Task: estimate the ML-r2SCAN+rVV10 result for a neutral Ga-site vacancy in Ga₄Se₃ (Pnnm) (Ga-rich conditions).
Answer: energy of formation 0.43 eV